# Learned estimates of DFT results for known or invented materials (not simulated directly)

* TiRe in contact with ZnO(0001): ML-r2SCAN with HSE06 band edges (remark: this method failed a lab check) n-type SBH -0.75 eV
* Ru2B3 on 4H-SiC(0001): ML-r2SCAN with HSE06 band edges (remark: this method failed a lab check) n-type SBH 1.36 eV
* W in contact with AlN(10-10): ML-r2SCAN with HSE06 band edges (remark: this method failed a lab check) n-type SBH 2.67 eV
* Nb5Si3 in contact with 4H-SiC(0001): ML-r2SCAN with HSE06 band edges (remark: this method failed a lab check) n-type SBH 1.27 eV
* Mg3La in contact with AlGaN2(0001): ML-r2SCAN with HSE06 band edges (remark: this method failed a lab check) n-type SBH 0.90 eV
* CoSn2 in contact with Ge(001): ML-r2SCAN with HSE06 band edges (remark: this method failed a lab check) n-type SBH 0.66 eV
* ZrRuSi on Ge(111): ML-r2SCAN with HSE06 band edges (remark: this method failed a lab check) n-type SBH 0.48 eV
* Ir2Si on c-BN(110): ML-r2SCAN with HSE06 band edges (remark: this method failed a lab check) n-type SBH 3.09 eV
* La2Sb in contact with ZnO(10-10): ML-r2SCAN with HSE06 band edges (remark: this method failed a lab check) n-type SBH -0.29 eV
* WGe2 on Si(111): ML-r2SCAN with HSE06 band edges (remark: this method failed a lab check) n-type SBH 0.56 eV
* Ru2Si in contact with 3C-SiC(001): ML-r2SCAN with HSE06 band edges (remark: this method failed a lab check) n-type SBH 0.62 eV
* Y5Ge3 in contact with Si(110): ML-r2SCAN with HSE06 band edges (remark: this method failed a lab check) n-type SBH 0.32 eV
* TaSn2 in contact with Ga2AsSb(001): ML-r2SCAN with HSE06 band edges (remark: this method failed a lab check) n-type SBH 0.23 eV
* RuB2 in contact with ZnO(000-1): ML-r2SCAN with HSE06 band edges (remark: this method failed a lab check) n-type SBH -0.01 eV
* WC on Si(110): ML-r2SCAN with HSE06 band edges (remark: this method failed a lab check) n-type SBH 0.42 eV
* Hf2Ni on AlGaN2(000-1): ML-r2SCAN with HSE06 band edges (remark: this method failed a lab check) n-type SBH 1.35 eV
* Hf5Ga3 in contact with Si(110), with Be segregated at the interface: ML-r2SCAN with HSE06 band edges (remark: this method failed a lab check) n-type SBH 0.38 eV
* TaPt3 in contact with α-Ga2O3(0001): ML-r2SCAN with HSE06 band edges (remark: this method failed a lab check) n-type SBH 0.94 eV
* HfGe in contact with diamond(001): ML-r2SCAN with HSE06 band edges (remark: this method failed a lab check) n-type SBH 3.87 eV
* V3Si on H-terminated diamond(110): ML-r2SCAN with HSE06 band edges (remark: this method failed a lab check) n-type SBH 4.91 eV
* LuB2 on diamond(110): ML-r2SCAN with HSE06 band edges (remark: this method failed a lab check) n-type SBH 4.18 eV
* CoSn2 in contact with Si(111), with Sb segregated at the interface: ML-r2SCAN with HSE06 band edges (remark: this method failed a lab check) n-type SBH 0.42 eV
* TaRu in contact with SiGe(001): ML-r2SCAN with HSE06 band edges (remark: this method failed a lab check) n-type SBH 0.72 eV
* W2B on ZnSe(001): ML-r2SCAN with HSE06 band edges (remark: this method failed a lab check) n-type SBH 1.33 eV